Machine-learning estimates (not first-principles results).

ML-r²SCAN+rVV10 with HSE06 band edges run on PdS₂(001) [Pbca]/Ba₂TiO₄(001) [P2₁/c] heterointerface finished: valence offset (film less substrate) = 0.61 eV
ML-r²SCAN+rVV10 run on Pa₂CuSb₂As₂ (Pmm2) finished: bulk modulus = 107 GPa
ML-r²SCAN+rVV10 run on Mo(110) deposited on WB(112) (remark: this method failed a lab check) finished: work of separation = 5.06 J/m²
ML-r²SCAN+rVV10 run on amorphous 57.3HfO₂·27TiO₂·8.1La₂O₃·7.6WO₃ (remark: a learned potential made the glass) finished: density = 7.42 g/cm³
ML-HSE06 run on Ga₃PTe₃ (P1) finished: electronic permittivity = 9.7
ML-r2SCAN run on In₂Ga₄S₉ (P-4n2), (111) facet finished: ionization potential = 6.27 eV
ML-r²SCAN+rVV10 run on CoAl(110) deposited on corundum-structured Ga₂O₃(0001) (remark: this method failed a lab check) finished: work of separation = 1.46 J/m²
ML-r2SCAN run on Ca₃Zr₂NbN₆ (C2/m) finished: estimated band gap = 0.00 eV
ML-r²SCAN+rVV10 run on K₅Se₃ (I4/m), (112) facet, from the bulk band edges finished: ionization potential = 2.81 eV
ML-r²SCAN+U run on BaVOC₄ (Fdd2) (remark: without LO-TO splitting) finished: top optical phonon = 1656 cm⁻¹
ML-HSE06 run on Mg₂Pt₃O₈ (C2/m) (remark: without LO-TO splitting) finished: top optical phonon = 689 cm⁻¹
ML-r2SCAN run on Cs₃ZrF₇ (Cm) finished: mean electron mass = 0.61 electron masses
ML-r²SCAN+rVV10 with HSE06 band edges run on LaAsTe(101) [Pnma]/AgCl(110) [Fm-3m] heterointerface finished: valence offset (film less substrate) = 1.59 eV
ML-r²SCAN+rVV10 with HSE06 band edges run on WSe₂(0001) [P6₃/mmc]/YF₃(101) [Pnma] heterointerface finished: valence offset (film less substrate) = 5.64 eV
ML-HSE06 + SOC run on ZnS/ZnMgS (Zn content 56.25%) heterojunction, coherently strained to (001)-oriented AlAs₀.₇₅Sb₀.₂₅ (remark: this method failed a lab check) finished: hole barrier from the first layer into the second = 0.47 eV
ML-RPBE run on RuCoGa8 (C222), (010) surface finished: adsorption energy of H by RPBE = -0.10 eV
ML-r2SCAN run on Zr₂GeSi (P2₁/m), pair of Ge_Si and Si_Ge antisite defects, charge: 0 finished: energy to exchange two nearby atoms = 0.17 eV
ML-r2SCAN run on Eu₅Ga₃O (I4/mcm), (102) facet finished: surface energy = 0.77 J/m²
ML-r2SCAN run on Sc (P6/mmm), dilute Rh impurity finished: heat of solution from its element = -1.32 eV
ML-HSE06 run on Ba₂(NO₃)(OH)₃ (P-62m), O interstitial (Oᵢ) (remark: further charges may be stable) finished: transition level above valence band (+1/0) = 0.94 eV
ML-r2SCAN run on BaPt₂Si (I4/mmm) finished: estimated band gap = 0.00 eV
ML-r2SCAN run on AlRhIrIn (F-43m) finished: estimated band gap = 0.00 eV
ML-HSE06 with spin-orbit coupling where it matters, over all directions run on AlGa₃N₄ (Cm) finished: mean electron mass = 0.240 electron masses
ML-r²SCAN with HSE06's shift run on amorphous Ge57As28K15 oxide (remark: a learned potential made the glass; this method failed a lab check) finished: estimated Tauc gap = 4.39 eV